These calculated values have been blurred a little, so none is exact

formula  symmetry  system  theory  remark  result
monoclinic HfO2  P21/c  1NN complex of F at an interstitial site with Sc on the Hf sublattice  approximate HSE06  the host may rearrange around Sc_Hf–F_i(-1); Sc_Hf–F_i can rearrange into a lower defect  -1/-2 ionization level above the VBM 1.04 eV
HfZrO4  Pc  interstitial H next to interstitial H, an ordered alloy  approximate HSE06  -  binding energy (positive if they attract) (Fermi level at the conduction band's bottom) 0.26 eV